Estimates for ideal, clean interfaces

TmAu (110) [Pm-3m] on ZrS (001) [P4/nmm] | ML-r²SCAN+rVV10 | work of separation: 1.44 J/m²